MgCd2MnSe4 (space group I-42m) by ML-r2SCAN => elastic constant C66 22.4 GPa
triclinic SbI3Cl8 (space group P-1) by ML-r2SCAN+rVV10 => formation energy with SOC -0.61 eV atom⁻¹